Estimates for ideal, clean interfaces

orthorhombic perovskite BaTiO3(100)/tetragonal SnO(001) interface
functional: estimated r²SCAN+rVV10
work per unit area to separate the interface into two free surfaces: 0.45 J m-2